Rough figures, taken from calculations and perturbed at random

Q: What does approximate HSE06 hybrid DFT give for F on O's site next to Zr on Sc's site in cubic Sc2O3 [Ia-3]?
A: The (+/0) donor level above the valence band is 4.37 eV.

Task: estimate the approximate HSE06 hybrid DFT result for a Li_Ga-Zn_Ga pair in hexagonal GaN (remark: the host may rearrange around Li_Ga–Zn_Ga(0)).
Answer: (0/−) acceptor level above the valence band 1.44 eV

Q: What does approximate HSE06 hybrid DFT give for an As_Si-V_C pair in 4H-SiC [P63mc, no. 186]?
A: The (2+/+) double donor level above the valence band is 0.63 eV.

Q: What does approximate HSE06 hybrid DFT give for Ca on Zr's site next to Nb on Zr's site in monoclinic ZrO2 [P21/c]?
A: The (2−/3−) triple acceptor level above the valence band is 5.23 eV.

Task: estimate the approximate HSE06 hybrid DFT result for an O_N-H_i pair in wurtzite AlN [P63mc, no. 186].
Answer: (2+/0) transition level above the valence band 2.41 eV

Task: estimate the approximate HSE06 hybrid DFT result for a C_Si-Hf_Si pair in beta-Si3N4.
Answer: (−/2−) double acceptor level above the valence band 3.79 eV

Task: estimate the approximate HSE06 hybrid DFT result for As on Ga's site next to B on Ga's site in zinc-blende GaAs [F-43m].
Answer: (+/0) donor level above the valence band 0.95 eV

Task: estimate the approximate HSE06 hybrid DFT result for a B_Si-La_Hf pair in zircon-type HfSiO4 (remark: the host may rearrange around B_Si–La_Hf(+1)).
Answer: (+/0) donor level above the valence band 1.17 eV

Q: What does approximate HSE06 hybrid DFT give for La_Zr in zircon (ZrSiO4)?
A: The (+/0) donor level above the valence band is 0.05 eV.

Q: What does approximate HSE06 hybrid DFT give for Li_i in α-quartz SiO2 [P3221, no. 154] (remark: the host may rearrange around Li_i(-1))?
A: The (+/−) transition level above the valence band is 6.37 eV.

Q: What does approximate HSE06 hybrid DFT give for an Al_Y-O_i pair in cubic Y2O3 [Ia-3, no. 206]?
A: The (2+/0) transition level above the valence band is 0.16 eV.

Task: estimate the approximate HSE06 hybrid DFT result for a Li_Ga-Li_i pair in monoclinic Ga2O3 (remark: the host may rearrange around Li_Ga–Li_i(+2)).
Answer: (2+/+) double donor level above the valence band 0.6 eV

Q: What does approximate HSE06 hybrid DFT give for a V_Hf-H_i pair in baddeleyite-type HfO2 (remark: the host may rearrange around v_Hf–H_i(0))?
A: The (0/−) acceptor level above the valence band is 1.8 eV.

Task: estimate the approximate HSE06 hybrid DFT result for an Al_C-C_i pair in C [Fd-3m, no. 227].
Answer: (0/−) acceptor level above the valence band 2.42 eV

Task: estimate the approximate HSE06 hybrid DFT result for a N_Ge-O_i pair in diamond-cubic Ge.
Answer: (0/−) acceptor level above the valence band -0.52 eV

Task: estimate the approximate HSE06 hybrid DFT result for an O_i-O_i pair in InGaZnO4 [P2/m, no. 10] (chemically ordered alloy).
Answer: (0/2−) transition level above the valence band 2.28 eV

Q: What does approximate HSE06 hybrid DFT give for a N_P-H_i pair in zincblende GaP [F-43m, no. 216]?
A: The (+/0) donor level above the valence band is 1.74 eV.

Q: What does approximate HSE06 hybrid DFT give for a Ti_In-Zn_In pair in bixbyite In2O3 [Ia-3, no. 206] (remark: the host may rearrange around Ti_In–Zn_In(+2))?
A: The (2+/+) double donor level above the valence band is -0.22 eV.

Q: What does approximate HSE06 hybrid DFT give for Sc_Hf in HfZrO4 [Pc, no. 7] (chemically ordered alloy)?
A: The (0/−) acceptor level above the valence band is 0.49 eV.

Task: estimate the approximate HSE06 hybrid DFT result for a La_Al-Zn_Al pair in alpha-Al2O3.
Answer: (0/−) acceptor level above the valence band 2.64 eV

Q: What does approximate HSE06 hybrid DFT give for a vacancy of Si next to a vacancy of Si in zinc-blende SiGe [F-43m] (an ordered alloy) (remark: v_Si–v_Si(0) can rearrange into a lower defect; v_Si–v_Si(-2) can rearrange into a lower defect; v_Si–v_Si can rearrange into a lower defect)?
A: The (0/2−) transition level above the valence band is 0.59 eV.

Task: estimate the approximate HSE06 hybrid DFT result for an Al_Ti-V_O pair in anatase (TiO2).
Answer: (2+/+) double donor level above the valence band -0.14 eV

Task: estimate the approximate HSE06 hybrid DFT result for Ga on P's site in zinc-blende InP [F-43m] (remark: Ga_P(+1) can rearrange into a lower defect).
Answer: (+/0) donor level above the valence band 0.38 eV

Q: What does approximate HSE06 hybrid DFT give for N_O in rhombohedral LaAlO3?
A: The (3+/0) transition level above the valence band is 1.38 eV.